A fitted model's guesses for real and hypothetical materials (not simulated directly).

## Y3Ag4AsS8 (R-3m)
ML-r²SCAN results
remark: without LO-TO splitting
highest zone-center phonon: 284 cm-1

## rhombohedral GdMg2AlO6 (R3)
ML-r²SCAN results
remark: without LO-TO splitting
highest zone-center phonon: 716 cm-1

## orthorhombic CsCaInS3 (Pnma)
ML-r²SCAN results
remark: without LO-TO splitting
highest zone-center phonon: 351 cm-1

## orthorhombic LiInSe2
ML-r²SCAN results
remark: without LO-TO splitting
highest zone-center phonon: 349 cm-1

## cubic CsSnCl3 (Pm-3m)
ML-r2SCAN+rVV10 results
remark: without LO-TO splitting
highest zone-center phonon: 157 cm-1

## monoclinic Sr6YAl4In2N11 (P21)
ML-r²SCAN results
remark: without LO-TO splitting
highest zone-center phonon: 742 cm-1

## rhombohedral BaTi(BO3)2 (R-3)
ML-r2SCANh results
remark: without LO-TO splitting
highest zone-center phonon: 1273 cm-1

## BaCuAsSe3 (P1)
ML-r2SCAN+rVV10 results
remark: without LO-TO splitting
highest zone-center phonon: 257 cm-1

## CsMgF3 (P63/mmc)
ML-r2SCAN+rVV10 results
remark: without LO-TO splitting
highest zone-center phonon: 529 cm-1

## monoclinic NiZrTe3 (P21/m)
ML-r2SCAN+rVV10 results
remark: without LO-TO splitting
highest zone-center phonon: 229 cm-1

## TaTl3Po4 (R3m)
ML-r2SCAN+rVV10 results
remark: without LO-TO splitting
highest zone-center phonon: 182 cm-1

## orthorhombic La3GaO6 (Cmc21)
ML-r2SCAN+rVV10 results
remark: without LO-TO splitting
highest zone-center phonon: 636 cm-1

## rhombohedral Co3IrO6 (R3)
ML-r²SCAN results
remark: without LO-TO splitting
highest zone-center phonon: 669 cm-1

## rhombohedral BaZr(YO3)2 (R-3)
ML-r2SCAN0 results
remark: without LO-TO splitting
highest zone-center phonon: 673 cm-1

## monoclinic Ba4SnGe2Se4S7 (P21)
ML-r2SCAN+rVV10 results
remark: without LO-TO splitting
highest zone-center phonon: 420 cm-1

## tetragonal Na6Li3Pb3Br14Cl7 (I41/a)
ML-r2SCAN+rVV10 results
remark: without LO-TO splitting
highest zone-center phonon: 324 cm-1